A fitted model's guesses for possibly hypothetical materials (not calculations)

[ML-DFT-r2SCAN] amorphous Al28.3Mg6.8Ta2.4Si2.4O60.1 (remark: a learned potential made the glass): ΔEf = -3.07 eV/atom